1. K$_2$Nb$_2$I$_4$OF$_5$ in C2, No. 5: ML-HSE estimated E$_g$ 1.97 eV
2. SrPd$_2$O$_5$ in C2/c, No. 15: ML-r²SCAN formation energy per atom -1.20 eV/atom
3. NaPrO2 in P21/c: ML-r²SCAN (remark: without LO-TO splitting) highest optical phonon frequency at Γ 507 cm-1
4. Cu$_4$CrTe$_4$ in P-3m1, No. 164: ML-r²SCAN estimated E$_g$ 0.00 eV